Machine-learning estimates, not calculations

compound & functional & remark & result \\
\hline
Im-3m Fe(110) on Pm-3m KHgF3(100) & ML-r²SCAN+rVV10 & this method failed a lab check: work of separation & interface separation energy 2.5 J/m² \\
I4/mcm Ta2Ni(211) on Cmcm BaPd(010) & ML-r²SCAN+rVV10 & - & interface separation energy 2.1 J/m² \\
X2 oxyorthosilicate-type Y2SiO5(−111) with a Pd(111) overlayer & ML-r²SCAN+rVV10 & this method failed a lab check: a work of adhesion's change between two substrates & work of interfacial separation per unit area 1.2 J/m² \\
tetragonal Rb2HgO2(001) grown on tetragonal PbTiO3(100) & ML-r²SCAN+rVV10 & - & interface separation energy 1.6 J/m² \\
Fe2P-type Pd2Si(10-10) grown on rhombohedral RbLuS2(10-14) & ML-r²SCAN+rVV10 & this method failed a lab check: work of separation & interface separation energy 0.9 J/m² \\
hexagonal close-packed Os(0001) grown on rhombohedral YOF(0001) & ML-r²SCAN+rVV10 & this method failed a lab check: work of separation & interface separation energy 0.6 J/m² \\
hexagonal La10Si8O3(10-10) grown on α-Ti3AlC2(0001) & ML-r²SCAN+rVV10 & - & interface separation energy 2.7 J/m² \\
zircon-type YPO4(100) with a La(001) overlayer & ML-r²SCAN+rVV10 & this method failed a lab check: a work of adhesion's change between two substrates & work of interfacial separation per unit area 1.1 J/m² \\
hexagonal close-packed Lu(0001) grown on orthorhombic Nb3B4(001) & ML-r²SCAN+rVV10 & - & interface separation energy 4.1 J/m² \\
α-W(110) grown on cubic V3Si(100) & ML-r²SCAN+rVV10 & - & interface separation energy 5.2 J/m² \\
Pm-3m MgAu(111) on Fm-3m Th(111) & ML-r²SCAN+rVV10 & - & interface separation energy 2.5 J/m² \\
P-31m Ta2N(11-2-1) on I4/mmm BaO2(110) & ML-r²SCAN+rVV10 & this method failed a lab check: work of separation & interface separation energy 2.4 J/m² \\